- PdAuTe4 [C2/m]: ML-r2SCAN+rVV10 ρ0λ along the best axis 12 ×10⁻¹⁶ Ω m²
- Al4ZnZr5 [P4/mmm, #123]: ML-r2SCAN ρ0λ along the best axis 10 ×10⁻¹⁶ Ω m²
- Bi2Pd9Ra [P4/mmm, #123]: ML-r2SCAN ρ0λ along the best axis 26 ×10⁻¹⁶ Ω m²
- SrRu2In9 [P6/mmm]: ML-r2SCAN ρ0λ along the best axis 23 ×10⁻¹⁶ Ω m²
- BiMnTe [P2/m, #10]: ML-r2SCAN ρ0λ along the best axis 19 ×10⁻¹⁶ Ω m²
- Hf13Li2 [P-1, #2]: ML-r2SCAN ρ0λ along the best axis 23 ×10⁻¹⁶ Ω m²
- TaNiAu [P21/m]: ML-r2SCAN ρ0λ along the best axis 11 ×10⁻¹⁶ Ω m²
- Ag2IrSr4 [C2/m, #12]: ML-r2SCAN ρ0λ along the best axis 25 ×10⁻¹⁶ Ω m²